# Properties predicted by machine learning (not first-principles results)

When amorphous 83TeO2–14.6Y2O3–2.3Al2O3 (mol%) is calculated with ML-r²SCAN+rVV10 (remark: a learned potential made the glass), the tensile modulus is 50.7 GPa.
We ran ML-DFT-HSE06 on the (103) surface of SrMn2N2 in I4/mmm (from the bulk band edges) and found that its E_vac − E_VBM is 3.51 eV.
We ran ML-DFT-HSE06 on Ba2Ni2AlF11 in P32 and found that its predicted bandgap is 6.42 eV.
When Cs2MoS4 in Pnma is calculated with ML-r²SCAN+rVV10, the electron band mass is 1.59 mₑ.
When LiBr in P63mc is calculated with ML-HSE06+D3, the formation energy is -1.71 eV/atom.
We ran ML-HSE06 + SOC on AlSb/GaAs0.875Sb0.125 on In0.375Al0.625As(001) (remark: this method failed a lab check) and found that its valence band step from GaAs0.875Sb0.125 to AlSb is 0.26 eV.
We ran ML-r²SCAN+rVV10 on the Sb_B–B_Sb double antisite in Ge2BSb in I-42d (charge: 0) and found that its antisite pair formation energy (nearby sites) is 2.66 eV.
We ran ML-r²SCAN+rVV10 on amorphous Hf95Cu5 oxynitride with 61% N (remark: a learned potential made the glass) and found that its tensile modulus is 165 GPa.
We ran ML-r²SCAN+rVV10 with HSE06 band edges on Sb(01-12)/single-layer ZrSe2 (remark: this method failed a lab check) and found that its barrier height Φ_Bn is 0.23 eV.
We ran ML-r²SCAN and r²SCAN+rVV10 on Tm3Mg2BiTeSe7 in P1 and found that its static k value is 19.8.
We ran ML-r²SCAN with HSE06 band edges on Nb3Te on top of 3C-SiC(001) (remark: this method failed a lab check) and found that its barrier height Φ_Bn is 0.39 eV.
When amorphous 73.9Ta2O5–26.1SiO2 (mol%) is calculated with ML-r²SCAN+rVV10 (remark: a learned potential made the glass), the tensile modulus is 87 GPa.